Surrogate-model predictions for possibly hypothetical materials (not simulated directly):

| Compound | Theory | Remark | Interfacial work of separation [J/m2] |
|---|---|---|---|
| HfSi2(021) [Cmcm] grown on TiP2S6(100) [Fdd2] | ML-r2SCAN+rVV10 | this method failed a lab check | 0.68 |
| P6/mmm LaZn5(10-10) on Fm-3m Fe3Al(100) | ML-r2SCAN+rVV10 | this method failed a lab check | 3.24 |
| Im-3m Mo(110) on P6322 CaTa4O11(11-20) | ML-r2SCAN+rVV10 | this method failed a lab check | 1.89 |
| LaAsTe(100) [Pnma] grown on RbSmS2(0001) [R-3m] | ML-r2SCAN+rVV10 | this method failed a lab check | 0.85 |
| Xe(110) [Fm-3m] grown on Tl(0001) [P63/mmc], lattice match 4 | ML-r2SCAN+rVV10 | this method failed a lab check | 0.20 |
| WO3(001) [P4/nmm] grown on InP(100) [F-43m] | ML-r2SCAN+rVV10 | this method failed a lab check | 0.86 |
| P42/m PdS(001) on Fd-3m C(110) | ML-r2SCAN+rVV10 | this method failed a lab check | 2.12 |
| CaMg2Bi2(10-11) [P-3m1] grown on HfO2(011) [Pbca] | ML-r2SCAN+rVV10 | this method failed a lab check | 1.24 |
| Ni3Ge(110) [Pm-3m] grown on GeO2(10-10) [P3121] | ML-r2SCAN+rVV10 | this method failed a lab check | 2.75 |
| C(100) [Fd-3m] grown on CuInS2(110) [I-42d] | ML-r2SCAN+rVV10 | this method failed a lab check | 2.28 |
| TlBiTe2(0001) [R-3m] grown on Ba5Ta4O15(0001) [P-3m1] | ML-r2SCAN+rVV10 | this method failed a lab check | 0.44 |
| CaZn2As2(0001) [P-3m1] grown on AgInS2(110) [I-42d] | ML-r2SCAN+rVV10 | this method failed a lab check | 0.79 |
| P3121 Te(10-10) on R-3m YOF(0001) | ML-r2SCAN+rVV10 | this method failed a lab check | 0.25 |
| VFeSb(110) [F-43m] grown on ZrO2(101) [P42/nmc], lattice match 2 | ML-r2SCAN+rVV10 | this method failed a lab check | 1.52 |
| MnPd(110) [P4/mmm] grown on Al(110) [Fm-3m] | ML-r2SCAN+rVV10 | this method failed a lab check | 3.06 |
| P63/mmc Cr2AlC(0001) on Fm-3m K2PtCl6(111) | ML-r2SCAN+rVV10 | this method failed a lab check | 1.79 |
| RbDyS2(11-20) [R-3m] grown on ZrSi2(010) [Cmcm] | ML-r2SCAN+rVV10 | this method failed a lab check | 1.24 |
| Ti3AlC2(0001) [P63/mmc] grown on PtIn2(111) [Fm-3m] | ML-r2SCAN+rVV10 | this method failed a lab check | 3.02 |
| Fm-3m Pt(110) on I41/a SrZnF4(101) | ML-r2SCAN+rVV10 | this method failed a lab check | 0.99 |
| Ta(110) [Im-3m] grown on CuAl(001) [C2/m] | ML-r2SCAN+rVV10 | this method failed a lab check | 3.91 |
| LaScO3(100) [Pnma] grown on BeS(100) [F-43m] | ML-r2SCAN+rVV10 | this method failed a lab check | 1.71 |
| F-43m CdS(110) on Fd-3m Ge(111), fit 3 | ML-r2SCAN+rVV10 | this method failed a lab check | 1.21 |
| Zn2SnO4(010) [Imma] [spinel (110)] grown on AlSb(110) [F-43m] | ML-r2SCAN+rVV10 | this method failed a lab check | 2.20 |
| WC(11-20) [P-6m2] grown on NiSi2(110) [Fm-3m], lattice match 4 | ML-r2SCAN+rVV10 | this method failed a lab check | 3.54 |
| WSi2(001) [I4/mmm] grown on HfO2(100) [Pca21] | ML-r2SCAN+rVV10 | this method failed a lab check | 1.96 |
| Cmce BaB2Se6(001) on R-3m NaYS2(10-14) | ML-r2SCAN+rVV10 | this method failed a lab check | 0.31 |
| Ba2NF(01-12) [R-3m] grown on LaAsTe(100) [Pnma] | ML-r2SCAN+rVV10 | this method failed a lab check | 1.00 |
| LaRu2(110) [Fd-3m] grown on CuI(110) [F-43m] | ML-r2SCAN+rVV10 | this method failed a lab check | 1.73 |
| P4132 Nb3Al2C(100) on I4/mmm Ba4As2O(001) | ML-r2SCAN+rVV10 | this method failed a lab check | 1.50 |
| Ba3P4(010) [Fdd2] grown on ZrSiO4(100) [I41/amd] | ML-r2SCAN+rVV10 | this method failed a lab check | 0.77 |
| P-3m1 La2O3(0001) on Pm-3m YMg(100) | ML-r2SCAN+rVV10 | this method failed a lab check | 1.50 |
| InF3(10-14) [R-3c] grown on Y2SiO5(10-1) [C2/c] | ML-r2SCAN+rVV10 | this method failed a lab check | 1.70 |